Estimated by a model fitted to DFT

| Compound | Functional | Remark | Work of separation [J/m²] |
|---|---|---|---|
| Mo3Ge(100) (Pm-3n) deposited on Al(100) (Fm-3m) | estimated r2SCAN+rVV10 | - | 3.82 |
| Ag2SeO4(001) (Fddd) deposited on BaCO3(100) (Pnma) | estimated r2SCAN+rVV10 | - | 0.72 |
| Cu(111) (Fm-3m) deposited on YbPd(110) (Pm-3m) | estimated r2SCAN+rVV10 | - | 2.61 |
| Ni2Si(100) (Pnma) deposited on NaAlF4(010) (Cmcm) | estimated r2SCAN+rVV10 | this method failed a lab check: work of separation | 0.49 |
| ZrMo2(110) (Fd-3m) deposited on Sn2S3(101) (Pnma) | estimated r2SCAN+rVV10 | this method failed a lab check: work of separation | 3.11 |
| P4/nmm SrHCl(001) on Pnma YCuS2(100) | estimated r2SCAN+rVV10 | - | 0.48 |
| CaI2(0001) (P-3m1) deposited on SrTiO3(100) (Pm-3m) | estimated r2SCAN+rVV10 | - | 0.29 |
| I4/mmm NbPd3(101) on F-43m ZnS(110) | estimated r2SCAN+rVV10 | this method failed a lab check: work of separation | 2 |
| Hf(0001) deposited on NiSi(210) | estimated r2SCAN+rVV10 | this method has passed no lab check, and failed one on pairs that react | 3.84 |
| La(111) deposited on KBr(001) | estimated r2SCAN+rVV10 | this method failed a lab check: a work of adhesion's change between two substrates | 0.44 |
| Mo3Ge(100) (Pm-3n) deposited on LaZn(110) (Pm-3m) | estimated r2SCAN+rVV10 | - | 3.05 |
| I41md NbP(001) on R-3c RhF3(10-14) | estimated r2SCAN+rVV10 | this method failed a lab check: work of separation | 4.1 |
| C2/m BiSe2(100) on F-43m AlP(100) | estimated r2SCAN+rVV10 | - | 1.17 |
| Li(110) (Im-3m) deposited on Pt2Si(101) (I4/mmm) | estimated r2SCAN+rVV10 | - | 2.69 |
| CdSnP2(110) (I-42d) deposited on As2Se3(010) (P21/c) | estimated r2SCAN+rVV10 | - | 0.38 |
| Ru(10-11) (P63/mmc) deposited on MgSiN2(100) (Pna21) | estimated r2SCAN+rVV10 | this method failed a lab check: work of separation | 2.84 |
| P63/mmc Mg(0001) on P-3m1 Ni2In3(10-10) | estimated r2SCAN+rVV10 | - | 2.02 |
| Lu(10-10) (P63/mmc) deposited on BaAg2(011) (Imma) | estimated r2SCAN+rVV10 | - | 1.62 |
| Ru(10-11) (P63/mmc) deposited on Ta(110) (Im-3m) | estimated r2SCAN+rVV10 | - | 6.04 |
| Ti(0001) (P63/mmc) deposited on RbLuSe2(10-14) (R-3m) | estimated r2SCAN+rVV10 | this method failed a lab check: work of separation | 1.29 |
| Cr5B3(101) (I4/mcm) deposited on NbRh3(100) (Pm-3m) | estimated r2SCAN+rVV10 | - | 5.54 |
| YRh2(110) (Fd-3m) deposited on NiSb2(110) (Pnnm) | estimated r2SCAN+rVV10 | - | 3.21 |
| PtS(100) (P42/mmc) deposited on Ge4As2Te7(0001) (R-3m) | estimated r2SCAN+rVV10 | - | 1.11 |
| NaHoS2(10-14) (R-3m) deposited on Sr2ZnN2(001) (I4/mmm) | estimated r2SCAN+rVV10 | - | 1.21 |
| Pnnm OsSb2(101) on I4/mmm K2UO4(001) | estimated r2SCAN+rVV10 | - | 0.4 |
| Ta2N(0001) (P-31m) deposited on Pd7Se2(100) (P21/c) | estimated r2SCAN+rVV10 | - | 4.53 |
| Pt2Te3(0001) (R-3m) deposited on W(111) (Im-3m) | estimated r2SCAN+rVV10 | - | 2.05 |
| HfW2(100) (Fd-3m) deposited on Ba3SnO(100) (Pm-3m) | estimated r2SCAN+rVV10 | - | 2.63 |
| P21/m TaS3(10-2) on Pm-3n Mo3Ge(100) | estimated r2SCAN+rVV10 | - | 2.34 |
| C2/m As2Te3(001) on R-3c PrAlO3(01-12) | estimated r2SCAN+rVV10 | - | 0.71 |
| ZrB12(100) (Fm-3m) deposited on Ba3GeO(010) (Pnma) | estimated r2SCAN+rVV10 | this method failed a lab check: work of separation | 1.76 |
| FeNi3(111) (Pm-3m) deposited on K3As(0001) (P63/mmc) | estimated r2SCAN+rVV10 | this method failed a lab check: work of separation | 0.8 |